Estimates for ideal, clean interfaces

Within surrogate r2SCAN+rVV10, LaInO$_3$(110) grown on Nb$_2$O$_5$(100) is found to have an ideal work of separation (W$_{sep}$) of 1.63 J m⁻².

Within surrogate r2SCAN+rVV10, Pm-3m ScPd3(111) on Im-3m Na(110) is found to have an ideal work of separation (W$_{sep}$) of 1.53 J m⁻².

Nb$_3$Sn(111) grown on Si(111) was studied in surrogate r2SCAN+rVV10 (remark: this method failed a lab check: work of separation), where its ideal work of separation (W$_{sep}$) equals 3.69 J m⁻².

Within surrogate r2SCAN+rVV10, Ca$_3$SiO(110) grown on YOF(01$\bar{1}$2) is found to have an ideal work of separation (W$_{sep}$) of 0.79 J m⁻².

Within surrogate r2SCAN+rVV10, HgIn(01$\bar{1}$2) grown on NaH(100) (remark: this method failed a lab check: work of separation) is found to have an ideal work of separation (W$_{sep}$) of 0.46 J m⁻².

Within surrogate r2SCAN+rVV10, Cu$_2$SnTe$_3$(101) grown on Ni(100) is found to have an ideal work of separation (W$_{sep}$) of 2.43 J m⁻².

HfGeO$_4$(112) grown on BaZnOS(110) was studied in surrogate r2SCAN+rVV10, where its ideal work of separation (W$_{sep}$) equals 1.85 J m⁻².

Within surrogate r2SCAN+rVV10, TiGe$_2$(111) grown on Ta$_2$O$_5$(111) (remark: this method failed a lab check: work of separation) is found to have an ideal work of separation (W$_{sep}$) of 0.7 J m⁻².

HfSi$_2$(010) grown on Sr$_3$BiN(110) was studied in surrogate r2SCAN+rVV10 (remark: this method failed a lab check: work of separation), where its ideal work of separation (W$_{sep}$) equals 1.38 J m⁻².

Within surrogate r2SCAN+rVV10, Pm-3m HoTl(110) on R-3m KSmS2(10-14) (remark: this method failed a lab check: work of separation) is found to have an ideal work of separation (W$_{sep}$) of 1.02 J m⁻².

Within surrogate r2SCAN+rVV10, Ni(001) on AlPO4(10−12) (berlinite structure) (remark: this method failed a lab check: a work of adhesion's change between two substrates) is found to have a separation work of 1.11 J m⁻².

Fm-3m Pd(111) on Im-3m W(110) was studied in surrogate r2SCAN+rVV10, where its ideal work of separation (W$_{sep}$) equals 5.31 J m⁻².

Within surrogate r2SCAN+rVV10, hexagonal CdS(10$\bar{1}$0) grown on KYS$_2$(0001) is found to have an ideal work of separation (W$_{sep}$) of 0.36 J m⁻².

Within surrogate r2SCAN+rVV10, Hf$_3$Te$_2$(001) grown on ferroelectric orthorhombic HfO$_2$(100) (remark: this method failed a lab check: work of separation) is found to have an ideal work of separation (W$_{sep}$) of 0.54 J m⁻².

Mo$_2$B(001) grown on Ag$_2$F(01$\bar{1}$1) was studied in surrogate r2SCAN+rVV10, where its ideal work of separation (W$_{sep}$) equals 2.99 J m⁻².

P63/mmc Ru(0001) on Fd-3m ZrW2(110) was studied in surrogate r2SCAN+rVV10, where its ideal work of separation (W$_{sep}$) equals 5.33 J m⁻².

Within surrogate r2SCAN+rVV10, CuAl$_2$(101) grown on Ru$_2$Si(100) is found to have an ideal work of separation (W$_{sep}$) of 4.59 J m⁻².

LaCuOSe(101) grown on SiS$_2$(100) was studied in surrogate r2SCAN+rVV10, where its ideal work of separation (W$_{sep}$) equals 0.26 J m⁻².

CuNbO$_3$(110) grown on InSb(100) was studied in surrogate r2SCAN+rVV10, where its ideal work of separation (W$_{sep}$) equals 0.89 J m⁻².

ThSe(100) grown on Cu$_2$S(101) was studied in surrogate r2SCAN+rVV10 (remark: this method failed a lab check: work of separation), where its ideal work of separation (W$_{sep}$) equals 1.03 J m⁻².

Within surrogate r2SCAN+rVV10, Fm-3m CaO(100) on Fm-3m Li2Te(111) is found to have an ideal work of separation (W$_{sep}$) of 0.63 J m⁻².

Co$_2$Al$_9$(101) grown on DyCl$_3$(001) was studied in surrogate r2SCAN+rVV10 (remark: this method failed a lab check: work of separation), where its ideal work of separation (W$_{sep}$) equals 0.62 J m⁻².

Within surrogate r2SCAN+rVV10, NiSb(10$\bar{1}$0) grown on WC(10$\bar{1}$0) is found to have an ideal work of separation (W$_{sep}$) of 1.42 J m⁻².

Sr(111) on La2O3(0001) (A-type sesquioxide structure) was studied in surrogate r2SCAN+rVV10 (remark: this method failed a lab check: a work of adhesion's change between two substrates), where its separation work equals 0.71 J m⁻².

Within surrogate r2SCAN+rVV10, TaC(100) grown on HgPo(100) is found to have an ideal work of separation (W$_{sep}$) of 1.46 J m⁻².

Within surrogate r2SCAN+rVV10, Sr$_4$As$_2$O(001) grown on Ca$_3$BiN(100) is found to have an ideal work of separation (W$_{sep}$) of 0.96 J m⁻².

Within surrogate r2SCAN+rVV10, Pm-3m SrTl(100) on P42/mnm IrO2(100) is found to have an ideal work of separation (W$_{sep}$) of 3.46 J m⁻².

Within surrogate r2SCAN+rVV10, Co$_2$MnSi(111) grown on WC(10$\bar{1}$0) is found to have an ideal work of separation (W$_{sep}$) of 4.73 J m⁻².

FeRh(110) grown on Pt$_5$Se$_4$(001) was studied in surrogate r2SCAN+rVV10, where its ideal work of separation (W$_{sep}$) equals 2.22 J m⁻².

Within surrogate r2SCAN+rVV10, P63/mmc Co(0001) on Pm-3m YB6(111) is found to have an ideal work of separation (W$_{sep}$) of 3.05 J m⁻².

Mo$_2$C(101) grown on Pb(111) was studied in surrogate r2SCAN+rVV10, where its ideal work of separation (W$_{sep}$) equals 2.37 J m⁻².

Within surrogate r2SCAN+rVV10, Cu$_2$SnTe$_3$(101) grown on RbSmSe$_2$(0001) (remark: this method failed a lab check: work of separation) is found to have an ideal work of separation (W$_{sep}$) of 0.27 J m⁻².